Calculated results with some random noise added

Q: What does approximate HSE06 give for Mg at the Ga position paired with As at the N position (Mg_Ga–As_N) in GaN (remark: As_N–Mg_Ga(+3) has rearranged away from the named sites; As_N–Mg_Ga can rearrange into a lower defect)?
A: The transition level above valence band (+3/0) is 0.34 eV.

Q: What does approximate HSE06 give for the H interstitial paired with a missing O atom (H_i–v_O) in hexagonal La2O3 (P-3m1, no. 164) (remark: the atom fills the vacancy)?
A: The transition level above valence band (+1/-2) is 5.02 eV.

Q: What does approximate HSE06 give for a missing O atom paired with Sc at the Hf position (v_O–Sc_Hf) in baddeleyite-type HfO2?
A: The binding energy (positive if they attract) (Sc_Hf(-1) + v_O(0) → Sc_Hf–v_O(-1)) is 0.23 eV.

Q: What does approximate HSE06 give for a missing Zn atom paired with a missing Te atom (v_Zn–v_Te) in TeZn (remark: v_Te can rearrange into a lower defect)?
A: The binding energy (positive if they attract) (Fermi level at mid-gap) is 1.4 eV.

Q: What does approximate HSE06 give for Se on S's site next to interstitial H in 2H-MoS2 (P63/mmc)?
A: The binding energy (positive if they attract) (between neutral defects) is -0.04 eV.

Task: estimate the approximate r2SCAN result for As diffusing interstitially in garnet Al5O12Y3 (q=-1) (remark: In r2SCAN a form with the displaced host atom further from the guest, or the host further rearranged, lies up to 0.4 eV below the lowest compact form; The lowest form's or the saddle's largest moves, in the smaller cell and then in HSE06, add up to over 0.8 Å, so HSE06's value is less sure).
Answer: migration barrier (in all three dimensions) 0.89 eV

Task: estimate the approximate HSE06 result for P at the Si position paired with Cl at the C position (P_Si–Cl_C) in 4H-CSi.
Answer: binding energy (positive if they attract) (between neutral defects) 1.93 eV

Q: What does approximate HSE06 give for the H interstitial paired with Ga at the Si position (H_i–Ga_Si) in zinc blende GeSi (F-43m, no. 216) (alloy in an ordered configuration)?
A: The transition level above valence band (0/-2) is 1.18 eV.

Task: estimate the approximate HSE06 result for the H interstitial paired with a missing Al atom (H_i–v_Al) in α-Al2O3 (R-3c, no. 167) (remark: the host may rearrange around v_Al–H_i(+1)).
Answer: transition level above valence band (+1/0) 1.21 eV

Q: What does approximate HSE06 give for an O self-interstitial paired with Ti at the Zr position (O_i–Ti_Zr) in monoclinic O2Zr?
A: The transition level below conduction band (+1/0) is 3.81 eV.

Task: estimate the approximate HSE06 result for P on Si's site next to a vacancy of Si in alpha-quartz SiO2 (P3221) (remark: P_Si–v_Si(-1) has rearranged away from the named sites; the host may rearrange around P_Si–v_Si(-1)).
Answer: transition level above valence band (0/-1) 3.95 eV

Q: What does approximate HSE06 give for a missing O atom paired with N at the O position (v_O–N_O) in Cu2O (Pn-3m, no. 224)?
A: The transition level above valence band (0/-1) is 0.39 eV.

Q: What does approximate HSE06 give for Si on Hf's site next to interstitial H in HfSiO4 (I41/amd) (remark: the host may rearrange around Si_Hf(+2))?
A: The binding energy (positive if they attract) (Fermi level at the valence band's top) is 0.56 eV.

Q: What does approximate r2SCAN give for diffusion of N-site F via N vacancies in hexagonal BN (q=+3) (remark: r2SCAN's barrier changed by -0.39 eV from the smaller supercell to the larger, so it may not be converged in the cell's size; The guest and the vacancy have formal charges of one sign, so they may repel, and be kept together only by the definition; At the highest saddle the closed shell isn't the lowest electronic state)?
A: The migration barrier (in all three dimensions) is 4.32 eV.

Task: estimate the approximate HSE06 result for a substitutional Ga atom paired with a substitutional Ga atom (Ga_Si–Ga_Si) in Si.
Answer: binding energy (positive if they attract) (between neutral defects) 1.12 eV

Task: estimate the approximate HSE06 result for the H interstitial (H_i) in SeZn.
Answer: transition level above valence band (+1/-1) 1.68 eV

Task: estimate the approximate HSE06 result for a missing Ga atom paired with Al at the Ga position (v_Ga–Al_Ga) in monoclinic Ga2O3 (remark: Al_Ga–v_Ga can rearrange into a lower defect; v_Ga can rearrange into a lower defect).
Answer: binding energy (positive if they attract) (Fermi level at the conduction band's bottom) 0.25 eV

Task: estimate the approximate HSE06 result for diffusion of Ge-site Ga via Ge vacancies in rutile GeO2 (q=-5) (remark: The guest and the vacancy have formal charges of one sign, so they may repel, and be kept together only by the definition).
Answer: migration barrier (along [1 -1 0]) 3.49 eV

Task: estimate the approximate r2SCAN result for diffusion of Al-site B via Al vacancies in AlAs (q=-3) (remark: The lowest form's or the saddle's largest moves, in the smaller cell and then in HSE06, add up to over 0.8 Å, so HSE06's value is less sure).
Answer: migration barrier (in all three dimensions) 2.56 eV

Task: estimate the approximate r2SCAN result for B migration by the interstitial mechanism in GaP (F-43m) (zinc-blende, charge -1).
Answer: migration barrier (in all three dimensions) 1.2 eV

Task: estimate the approximate HSE06 result for O at the Se position paired with O at the Se position (O_Se–O_Se) in 2H-Se2W.
Answer: binding energy (positive if they attract) (Fermi level at mid-gap) 0.33 eV

Q: What does approximate HSE06 give for Si on Y's site in cubic Y2O3 (Ia-3)?
A: The transition level below conduction band (+1/-1) is 0.29 eV.

Task: estimate the approximate HSE06 result for W on Hf's site next to a vacancy of O in HfZrO4 (Pc) (an ordered alloy).
Answer: binding energy (positive if they attract) (W_Hf(0) + v_O(0) → W_Hf–v_O(0)) 0.63 eV

Q: What does approximate r2SCAN give for C diffusing interstitially in bixbyite O3Sc2 (q=+4)?
A: The migration barrier (in all three dimensions) is 1.92 eV.